Rough figures, taken from calculations and perturbed at random

{"compound": "monoclinic HfO2", "space_group": "P21/c", "system": "Sr on Hf's site next to interstitial Cu", "method": "approximate HSE06", "binding energy (positive if they attract) (Sr_Hf(-1) + Cu_i(+2) → Sr_Hf–Cu_i(+1)) [eV]": 1.73}